Calculated results with some random noise added

| formula | case | theory | binding energy associated with Si_Ga(+1) + Zn_Ga(-1) → Si_Ga–Zn_Ga(0) [eV] |
|---|---|---|---|
| CuAu-type InGaAs2 | first-neighbour pair formed by Zn at a site normally held by Ga and Si occupying one Ga site, an ordered alloy | approximate HSE06 | 0.24 |